Estimated by a model fitted to DFT

compound; method; remark; work of separation [J/m²]
film of ScS (100) on AlB2 (0001); surrogate r²SCAN+rVV10; -; 2.72
film of Mn2Au (103) on YPo (100); surrogate r²SCAN+rVV10; -; 1.56
film of Mo3Ga (110) on tetragonal MoO2 (100); surrogate r²SCAN+rVV10; -; 2.78
film of Y2Si2O7 (110) on MgAl2Se4 (0001); surrogate r²SCAN+rVV10; -; 0.35
film of Ni2In3 (10-10) on hexagonal Co (10-10); surrogate r²SCAN+rVV10; -; 2.86
film of Mo3Ge (111) on B6P (0001); surrogate r²SCAN+rVV10; this method failed a lab check: work of separation; 3.72
film of tetragonal BaTiO3 (210) on SnSe (111) [Cmcm]; surrogate r²SCAN+rVV10; -; 0.91
film of Hf (0001) on PdAs2 (111); surrogate r²SCAN+rVV10; -; 3.71
film of Zr2Si (001) on Mg3NF3 (100); surrogate r²SCAN+rVV10; this method failed a lab check: work of separation; 1.68
film of Ba4Sb2O (001) on MgCl2 (0001); surrogate r²SCAN+rVV10; -; 0.18
interface between Ag (001) and scheelite-structured PbWO4 (001); surrogate r²SCAN+rVV10; this method failed a lab check: a work of adhesion's change between two substrates; 0.63
film of PtSi (100) on AlB2-type YSi2 (11-20); surrogate r²SCAN+rVV10; -; 2.11
film of CuMnAs (001) on Ir3Si4 (100); surrogate r²SCAN+rVV10; -; 3.39
film of LaMg2 (111) on Zr2N2S (0001); surrogate r²SCAN+rVV10; this method failed a lab check: work of separation; 2.16
film of SiC2N4 (100) on SrZnO2 (101); surrogate r²SCAN+rVV10; -; 0.8
film of Ga2Se3 (010) on CaTiO3 (100); surrogate r²SCAN+rVV10; -; 1.02
film of RbLuO2 (0001) on CsCl (110); surrogate r²SCAN+rVV10; -; 0.23
Fm-3m SrF2(111) on I4/mmm Sr4As2O(001); surrogate r²SCAN+rVV10; -; 0.44
film of SrZnF4 (001) on CaO2 (001); surrogate r²SCAN+rVV10; -; 0.66
film of AlSb (110) on RuAs2 (001); surrogate r²SCAN+rVV10; -; 1.45
film of Pb (111) on LaB6 (111); surrogate r²SCAN+rVV10; -; 0.93
film of Mo5Si3 (100) on InI (010); surrogate r²SCAN+rVV10; this method failed a lab check: work of separation; 1.48
film of Zn2V2O7 (110) on Bi2O2Te (103); surrogate r²SCAN+rVV10; -; 0.65
film of Nb3Au (110) on Li2Se (110); surrogate r²SCAN+rVV10; this method failed a lab check: work of separation; 1.33